## CoAl(110) coating on PtCoO₂(11−20)
ML-r2SCAN+rVV10 results
remark: this method failed a lab check
interface separation energy: 3.01 J/m2

## tetragonal Ca₅Ag₂As (101) (No. 140)
ML-r2SCAN results
specific surface energy: 0.64 J/m2

## monoclinic NiSnF₄ (No. 15), at 300 K
ML-r2SCAN+U results
lattice thermal conductivity κl in the absence of isotopic disorder: 1.44 W m⁻¹ K⁻¹

## monoclinic Hg₃CdN₂Cl₂ (No. 8)
ML-r2SCAN results
total (electronic + ionic) dielectric constant: 12.7

## trigonal CsMnIrH₆ (No. 149)
ML-r2SCAN results
total (electronic + ionic) dielectric constant: 8.0

## orthorhombic NbBe (010) (No. 63)
ML-r2SCAN results
electron work function: 3.61 eV

## Na7Al2Sb5 (P21/m), Al vacancy, in the growth that favours it most
ML-r2SCAN with HSE06 band edges results
remark: further charges may be stable
midgap formation energy: 1.06 eV

## amorphous (ZrO₂)₀.₆₃(MgO)₀.₃₇
ML-r2SCAN+rVV10 results
remark: a learned potential made the glass
energy of formation ΔEf: -3.45 eV/atom